Machine-learning estimates, not calculations

ML-estimated hybrid DFT (HSE06) gives the Si(Hf)-Ge(Zr) associate in ordered Hf0.5Zr0.5O2 in Pc, #7 (ordered mixed crystal) a binding energy for Fermi level at the host's own trapped hole's level (energy released on pairing) of 0.36 eV.
estimated hybrid DFT (HSE06) predicts that a pair made of a vanadium atom occupying a C lattice site and a Be atom occupying a Si lattice site in 3C-SiC has a binding energy for Be(Si)[0] + vanadium(C)[+] ⇌ (Be(Si)-vanadium(C))[+] (energy released on pairing) of 2.78 eV.
estimated hybrid DFT (HSE06) predicts that the Si(In)-Ca(In) associate in bixbyite In2O3 in Ia-3, #206 has a binding energy for Ca(In)[+] + Si(In)[+] ⇌ (Ca(In)-Si(In))[2+] (energy released on pairing) of 0.77 eV.
estimated hybrid DFT (HSE06) gives the Fe(i)-N(Si) associate in Si a binding energy for n-type limit, E_F = E_c (energy released on pairing) of 1.14 eV.